# Predictions of a model fitted to DFT (not first-principles results)

Formula & Space group & Functional & Intraband plasma frequency [eV] \\
\hline
SrNiAuZn & P4/nmm & ML-r2SCAN & 4.70 \\